| crystal | space group | case | functional | work function [eV] |
|---|---|---|---|---|
| intermetallic Sc$_{2}$RuAu | No. 225 | (311) facet | ML-r2SCAN | 3.4 |